Approximate values from a learned model for materials that may not exist (not calculations)

Crystal	Space group	Method	C33 [GPa]
Co2GeTe5	P6_3/mmc	ML-r²SCAN+rVV10	66
tetragonal CePdAl3	-	ML-DFT (r2SCAN)	137
Mn2PdCuGa4	Pba2	ML-DFT (r2SCAN)	175
MnNi2Zn	P4/mmm	ML-DFT (r2SCAN)	212
ScNiCuCa5	Imm2	ML-DFT (r2SCAN)	45
ZnRe2	P6_3/mmc	ML-DFT (r2SCAN)	432
Ni2RuSn	I-4m2	ML-DFT (r2SCAN)	273
K2ZrSe3	C2/m	ML-DFT (r2SCAN)	64
potassium lutetium sulfide	P6_3/mmc	ML-r²SCAN+rVV10	88
CaTiBi	I4/mmm	ML-DFT (r2SCAN)	97
Ca3PrMn2Al2Fe	P-3m1	ML-DFT (r2SCAN)	69
Ca2CoPoO6	P2_1/c	ML-r²SCAN+U	223
Mg7Ag2Rh3	P-3m1	ML-DFT (r2SCAN)	147
Sr2InSn	P21/m	ML-DFT (r2SCAN)	60
Sc4CuFe3	P4/mmm	ML-DFT (r2SCAN)	114
Sc2Pr	I4/mcm	ML-DFT (r2SCAN)	65